Estimates, from a fitted model

# ML-estimated melting temperature T_m [K]; ML-estimated Debye θ [K]; ML-estimated incompressibility [GPa]; ML-estimated formation enthalpy [eV/atom]
Rb₂LaPdCl₇, 815, 165, 19.7, -2.0
MgAg₂ (I4/mmm, #139), 1061, 228, 77, -0.14
FeI₃ (P2₁/c, #14), 597, 118, 12.3, -0.30
LuZn₃, 1217, 293, 83, -0.37
EuSc₄S₇, 1826, 363, 78, -2.2
AlTl₂Sb₃, 688, 185, 45.8, -0.08
La₇GdIn₄O₁₈, 2158, 375, 133, -3.2
Rb₃PrBr₆, 975, 126, 13.2, -2.1